Machine-learning estimates, not calculations

When rhombohedral Ni3S2(01-12) deposited on hexagonal WC(10-10) is calculated with ML-r2SCAN+rVV10, the work of separation is 3.4 J/m².
When B2 PrCd(100) deposited on rhombohedral Ni3Se2(11-20) is calculated with ML-r2SCAN+rVV10, the work of separation is 3.33 J/m².
When trigonal IrGe4(0001) deposited on B1 TbTe(100) is calculated with ML-r2SCAN+rVV10, the work of separation is 1.43 J/m².
We ran ML-r2SCAN+rVV10 on orthorhombic Rh2S3(100) deposited on cubic Mg3NF3(100) and found that its work of separation is 1 J/m².
When Fddd Ag2SeO4(111) on P42/mnm TiO2(100) is calculated with ML-r2SCAN+rVV10, the work of separation is 0.46 J/m².
We ran ML-r2SCAN+rVV10 on hexagonal Sc2O2S(0001) deposited on tetragonal CsAgO(110) and found that its work of separation is 0.39 J/m².
We ran ML-r2SCAN+rVV10 on fcc Cu(111) deposited on trigonal SrGeTeO6(0001) (remark: this method failed a lab check: work of separation) and found that its work of separation is 0.43 J/m².
We ran ML-r2SCAN+rVV10 on orthorhombic YCrO3(001) deposited on cubic Mg2Sn(110) and found that its work of separation is 1.65 J/m².
We ran ML-r2SCAN+rVV10 on P-AuBr(001) deposited on cubic InSb(100) and found that its work of separation is 0.26 J/m².
We ran ML-r2SCAN+rVV10 on the Pb(001)/RuO2(110) interface (remark: this method has passed no lab check, and failed one on pairs that react) and found that its work of separation is 1.41 J/m².
When the Ag(001)/AlF3(10−10) interface is calculated with ML-r2SCAN+rVV10 (remark: this method failed a lab check: a work of adhesion's change between two substrates), the work of separation is 0.25 J/m².
We ran ML-r2SCAN+rVV10 on the Nb(110)/Li2CO3(001) interface (remark: this method failed a lab check: a work of adhesion's change between two substrates) and found that its work of separation is 0.48 J/m².
When γ-Ni(110) deposited on tetragonal AlInAs2(112) [zincblende (110)] is calculated with ML-r2SCAN+rVV10 (remark: this method failed a lab check: work of separation), the work of separation is 2.96 J/m².
We ran ML-r2SCAN+rVV10 on I4/mcm Mo5Si3(110) on Pm-3m CoGa(110) and found that its work of separation is 3.63 J/m².
When Pm-3n V3Sb(110) on I4/mmm Y2BiO2(101) is calculated with ML-r2SCAN+rVV10, the work of separation is 2.86 J/m².
When orthorhombic YSi(010) deposited on D0a Cu3Al(001) is calculated with ML-r2SCAN+rVV10, the work of separation is 2.71 J/m².
We ran ML-r2SCAN+rVV10 on L12 NbRh3(111) deposited on cubic LaH2(111) and found that its work of separation is 2.77 J/m².
When hexagonal MnAs(10-10) deposited on M-GdNbO4(110) is calculated with ML-r2SCAN+rVV10 (remark: this method failed a lab check: work of separation), the work of separation is 0.61 J/m².
We ran ML-r2SCAN+rVV10 on R-3 CrI3(0001) on Cmce LaOS(110) and found that its work of separation is 0.37 J/m².
We ran ML-r2SCAN+rVV10 on Fd-3m YNi2(100) on P4/mbm YB4(001) and found that its work of separation is 4.69 J/m².
When Cmcm TaB(010) on I41md TaP(101) is calculated with ML-r2SCAN+rVV10, the work of separation is 4.54 J/m².
We ran ML-r2SCAN+rVV10 on Fe2P-type Pd2Si(0001) deposited on hexagonal Nb2AlC(0001) and found that its work of separation is 4.68 J/m².
We ran ML-r2SCAN+rVV10 on hexagonal Ti2InN(0001) deposited on hexagonal Pt2B(0001) and found that its work of separation is 6.31 J/m².
When P4/mbm YB4(100) on Pm-3n W(111) is calculated with ML-r2SCAN+rVV10, the work of separation is 3.9 J/m².